Sr$_2$Ge$_7$O$_{16}$ (R$\bar{3}$, No. 148) was studied in ML-PBE0, where its static relative permittivity equals 14. Ba2CeMn2Ir2O12 (Fm-3m) was studied in ML-r2SCAN+U, where its estimated VBM–CBM gap equals 0.0 eV. Within ML-r2SCAN+rVV10, amorphous silicon scandium oxynitride (Sc/(Si+Sc) = 0.09, N/(N+O) = 0.38) (remark: a learned potential made the glass) is found to have a mass density of 2.7 g/cm3. Fluorine substituting for sulfur in KCu$_2$VS$_4$ (Amm2, No. 38) was studied in ML-r2SCAN+rVV10 with HSE06 band edges (remark: further charges may be stable), where its (0/-1) level relative to the valence band maximum equals 2.0 eV. Within ML-r²SCAN, amorphous Sn59In25Co16 oxide (remark: a learned potential made the glass) is found to have an ε(0) of 15. Within ML-r²SCAN, the (111) Mn$_2$Cr$_2$Ag$_2$PdPtS$_8$ surface (I$\bar{4}$2m, No. 121) is found to have a work function Φ of 5.4 eV. Within ML-r2SCAN+rVV10 with HSE06 band edges, hafnium (0001)/single-layer α-In$_2$Se$_3$ (octahedral indium down) (remark: this method failed a lab check) is found to have an n-type SBH of 0.4 eV. Within ML-r2SCAN+rVV10, NbHSeS (R3m, No. 160) (remark: without LO-TO splitting) is found to have a highest-frequency Γ mode without LO–TO splitting of 1349 cm⁻¹.